Estimates for ideal, clean interfaces

surrogate r2SCAN+rVV10 run on Cu2GeTe3(010)/Hf(10-11) interface finished: work per unit area to separate the interface into two free surfaces = 2.47 J/m²
surrogate r2SCAN+rVV10 run on Mo(111)/LaRu2(100) interface finished: work per unit area to separate the interface into two free surfaces = 4.33 J/m²
surrogate r2SCAN+rVV10 run on P63/mmc Hf(10-10) on F-43m AgI(110) (remark: this method failed a lab check: work of separation) finished: work per unit area to separate the interface into two free surfaces = 1.7 J/m²
surrogate r2SCAN+rVV10 run on β-Co(110)/TiS3(001) interface (remark: this method failed a lab check: work of separation) finished: work per unit area to separate the interface into two free surfaces = 2.28 J/m²
surrogate r2SCAN+rVV10 run on Ni(111)/V2C(111) (remark: this method has passed no lab check, and failed one on pairs that react) finished: reversible work per unit area to separate the interface into two free surfaces = 3.93 J/m²
surrogate r2SCAN+rVV10 run on Im-3m Li(110) on P63/mmc Os(10-11) finished: work per unit area to separate the interface into two free surfaces = 3.08 J/m²
surrogate r2SCAN+rVV10 run on P21/m MoTe2(001) on P213 CoSi(111) finished: work per unit area to separate the interface into two free surfaces = 1.92 J/m²
surrogate r2SCAN+rVV10 run on Ta4N5(100)/SrAgP(10-10) interface (remark: this method failed a lab check: work of separation) finished: work per unit area to separate the interface into two free surfaces = 1.05 J/m²